These calculated values have been blurred a little, so none is exact.

Question: For a carbon-on-silicon antisite adjacent to phosphorus replacing silicon in zinc-blende SiC, what is the binding energy (positive if they attract) (C_Si(0) + P_Si(+1) → C_Si–P_Si(+1)) in approximate DFT (r2SCAN)? Answer: about 0.1 eV.
Here the hole barrier from the first layer into the second for the KTaO$_{3}$/KNb$_{0.5}$Ta$_{0.5}$O$_{3}$ interface, coherently strained to (001)-oriented KTa$_{0.5}$Nb$_{0.5}$O$_{3}$ is given by approximate dielectric-dependent hybrid + spin-orbit coupling as about 0.08 eV.
If you need the energy relative to the main interface site (in place of Si, in the interior of Si) for C substituting for Ge or Si at the Si/Si$_{0.75}$Ge$_{0.25}$(001) interface (at a coverage of 1.66 × 10¹⁴ atoms cm⁻²) (remark: the alloy is an ordered stand-in), approximate hybrid DFT (HSE06) gives about 0.03 eV.
The table lists the approximate DFT (r2SCAN) transition level above valence band (+1/0) for germanium on a lattice site adjacent to nitrogen on a lattice site in c-Si as 0.3 eV.
If approximate hybrid DFT (HSE06) is used for Mg in place of Ge or Si at the interface of Si0.5Ge0.5 on Si(001) (1.69×10¹⁴ per cm²) (remark: the alloy is an ordered stand-in), the resulting segregation energy (from the interior of Si) is -0.58 eV.
